Approximate values: calculated results with some random noise added.

For reference, the approximate r2SCAN segregation energy from bulk GaAs for the Al0.25Ga0.75As/GaAs(001) heterojunction with an interfacial Sb_As defect (0.78×10¹⁴ per cm²) is 0.0 eV.
[approximate HSE06] The partitioning energy (bulk Si minus bulk Si0.75Ge0.25) for Se_Ge or Se_Si at the interface between Si and the Si0.75Ge0.25(001) substrate (1.66×10¹⁴ per cm²) (remark: the alloy is an ordered stand-in) is -0.11 eV.
The approximate HSE06 with spin–orbit coupling value of the CBO (Zn0.6875Mg0.3125S0.1875Se0.8125 relative to In0.3125Al0.3125Ga0.375As0.3125P0.6875) for the In0.3125Al0.3125Ga0.375As0.3125P0.6875–Zn0.6875Mg0.3125S0.1875Se0.8125 heterointerface (substrate: Ge(110)) (remark: this method failed a lab check: barrier for electrons) is -0.12 eV.
If approximate HSE06 is used for Se incorporated on As or P sites at the In0.5Al0.5As/InP(001) heterojunction interface (1.43×10¹⁴ per cm²), the resulting segregation energy from bulk InP is 0.04 eV.
Result for lead in titanium at 600 K, approximate r2SCAN level, solute segregation energy at the strongest trapping site: -0.50 eV.
Based on approximate r2SCAN, the segregation energy from bulk In0.5Ga0.5P for Bi incorporated on As or P sites at the In0.5Ga0.5P/GaAs(001) heterojunction interface (0.78×10¹⁴ per cm²) is estimated at about -0.17 eV.
The predicted VBO (In0.25Ga0.75As0.6875P0.3125 relative to Al0.25Ga0.75As0.5P0.5) for the In0.25Ga0.75As0.6875P0.3125–Al0.25Ga0.75As0.5P0.5 heterointerface (substrate: GaAs(001)), using approximate HSE06 with spin–orbit coupling, is about 0.15 eV.
Density functional theory with approximate r2SCAN puts the energy change on moving the impurity from bulk silicon to the interface for Sn in place of Ge or Si at the interface of Si0.5Ge0.5 on Si(111) (1.95×10¹⁴ per cm²) (remark: the alloy is an ordered stand-in) at about -0.02 eV.
